Estimated by a model fitted to DFT

According to surrogate HSE06, diffusing Te interstitials carrying total charge +2 in HfO2 (polar orthorhombic) has an activation energy for migration of 1.66 eV.
According to surrogate HSE06, substitutional palladium on the silicon sublattice next to tin on the silicon site in silicon has a binding energy associated with Pd_Si(-1) + Sn_Si(0) → Pd_Si–Sn_Si(-1) of 0.13 eV.
According to estimated HSE06, the 1NN complex of the Sr_Al substitutional defect with the Mn-on-Al substitution in wurtzite AlN has a binding energy of the complex formed via Mn_Al(+1) + Sr_Al(0) → Mn_Al–Sr_Al(+1) of 0.99 eV.
According to ML-r2SCAN, diffusing Cr interstitials in charge state +2 in ZnSe [F-43m] (zinc-blende) has a kinetic barrier to long-range diffusion of 0.67 eV.